Surrogate-model predictions

{"compound": "monoclinic gallia", "system": "W–Fe complex (W(Ga)–Fe(i))", "method": "ML-HSE06", "E_bind for (W(Ga)-Fe(i))²⁺ from W(Ga)⁺ + Fe(i)⁺ (positive if bound) [eV]": -0.42}
{"compound": "monoclinic HfO2", "space_group": "P21/c", "system": "interstitial Be next to interstitial Cu", "method": "estimated HSE06", "E_bind for Fermi level at the host's own trapped hole's level (positive if bound) [eV]": -1.22}
{"compound": "monoclinic ZrO2", "space_group": "P21/c", "system": "As on Zr's site next to Ga on Zr's site", "method": "ML-predicted HSE06", "E_bind for (As(Zr)-Ga(Zr))²⁺ from As(Zr)⁺ + Ga(Zr)⁺ (positive if bound) [eV]": 0.44}
{"compound": "4H-SiC", "space_group": "P63mc", "system": "Be on Si's site next to vanadium (V, which isn't a vacancy) on C's site", "method": "ML-estimated HSE06", "E_bind for neutral pair from neutral constituents (positive if bound) [eV]": 4.26}
{"compound": "diamond cubic Si", "space_group": "Fd-3m", "system": "Ag on Si's site next to C on Si's site", "method": "ML-HSE06", "E_bind for E_F = E_v + E_g/2 (positive if bound) [eV]": 0.77}
{"compound": "bixbyite indium sesquioxide", "space_group": "Ia-3", "system": "vacancy–O complex (V(In)–O(i))", "method": "ML-estimated HSE06", "E_bind for neutral pair from neutral constituents (positive if bound) [eV]": 1.52}
{"compound": "alpha-aluminium oxide", "space_group": "R-3c", "system": "Be–vacancy complex (Be(Al)–V(Al))", "method": "ML-estimated HSE06", "E_bind for p-type limit, E_F = E_v (positive if bound) [eV]": -0.15}